| compound | space group | case | functional | remark | result |
|---|---|---|---|---|---|
| ScY on amorphous ZrO2 | - | - | ML-r²SCAN | a learned potential made the glass | unrelaxed work of separation 4.96 J/m² |
| Ba$_{2}$AuP | No. 160 | germanium dopant on a phosphorus site | ML-r²SCAN+rVV10 with HSE06 band edges | further charges may be stable | transition level above valence band (0/-1) 0.70 eV |
| amorphous Al$_{2}$O$_{3}$-Sc$_{2}$O$_{3}$-TiO$_{2}$ (34.3 mol% Sc$_{2}$O$_{3}$ and 9.5 mol% TiO$_{2}$, balance Al$_{2}$O$_{3}$) | - | - | ML-r²SCAN | a learned potential made the glass | estimated gap with tail states 3.50 eV |
| InGaAs (In fraction 0.8125)/InGaSb (In fraction 0.4375) heterojunction, (001) orientation, at the in-plane lattice constant of InP$_{0.875}$Sb$_{0.125}$ | - | - | ML-HSE06 + SOC | this method failed a lab check | electron barrier from the first layer into the second 0.81 eV |
| amorphous Ta70B30 oxide | - | - | ML-r²SCAN+rVV10 | a learned potential made the glass | density 6.23 g/cm³ |
| LaPtB$_{3}$ | No. 107 | - | ML-r²SCAN | - | estimated band gap 0.00 eV |
| Nb$_{6}$SiP (312) | No. 200 | - | ML-r²SCAN | - | surface energy 2.24 J/m² |
| YIr$_{3}$Si (210) | No. 221 | - | ML-r²SCAN+rVV10 | - | surface energy 2.50 J/m² |